Machine-learning estimates, not calculations

When Cd in place of one Hf atom paired with a Ga atom occupying a Si site in zircon-type HfSiO4 is calculated with surrogate HSE06 (remark: shallow levels aren't counted), the -1/-2 ionization level above the VBM is 1.36 eV.

When a single S vacancy directly beside the Cu-on-W substitution in 2H-WS2 (P63/mmc) is calculated with ML-estimated HSE06, the binding energy (positive if they attract) (Cu_W(-2) + v_S(0) → Cu_W–v_S(-2)) is 1.05 eV.

When Sb on Si's site next to interstitial Li in diamond cubic Si (Fd-3m) is calculated with estimated HSE06 (remark: shallow levels aren't counted), the transition level above valence band (+2/0) is 0.99 eV.

When a C interstitial beside a Be atom at an interstitial site in rutile TiO2 is calculated with ML-estimated HSE06 (remark: shallow levels aren't counted), the +6/+4 ionization level above the VBM is 2.05 eV.

When the Te_O-Y_Al complex in α-Al2O3 is calculated with ML-predicted HSE06, the binding energy at E_F = the conduction band's bottom is 0.37 eV.

When interstitial Pt diffusion in BAs (F-43m) (zinc-blende, charge +2) is calculated with estimated r2SCAN, the migration barrier is 1.8 eV.

We ran surrogate HSE06 on the La_Zr-Na_i pair in monoclinic ZrO2 and found that its binding energy (positive if they attract) (La_Zr(+1) + Na_i(+1) → La_Zr–Na_i(+2)) is 0.13 eV.

We ran estimated HSE06 on Sc on In's site next to Se on O's site in crystalline InGaZnO4, with Ga and Zn ordered in rows and found that its binding energy (positive if they attract) (Fermi level at the conduction band's bottom) is -0.03 eV.

We ran estimated HSE06 on a complex of the O monovacancy and substitutional Ba on the Si site at nearest-neighbour separation in α-quartz SiO2 and found that its binding energy of the pair in charge state 0 is 6.13 eV.

We ran ML-predicted HSE06 on a single Fe atom replacing In as a nearest neighbour of one Ge atom in place of a host In atom in c-In2O3 and found that its binding energy in the neutral charge state is 0.52 eV.

We ran surrogate HSE06 on one Sc atom in place of a host Ga atom and one Nb atom in place of a host Ga atom side by side in monoclinic Ga2O3 and found that its equilibrium binding energy at the host's own trapped hole's level is 0.14 eV.

When Ga substituting for Si paired with a N atom occupying an O site in zircon, ZrSiO4 is calculated with estimated HSE06, the binding energy (positive if they attract) (between neutral defects) is 1.62 eV.